Within ML-r2SCAN, SrTiAl2Ga6Au2 [P4/mmm] is found to have an interband imaginary permittivity ε″ at 0.75 eV of 54.
LaCoSn2Al [P4/mmm] was studied in ML-r2SCAN, where its interband imaginary permittivity ε″ at 0.75 eV equals 26.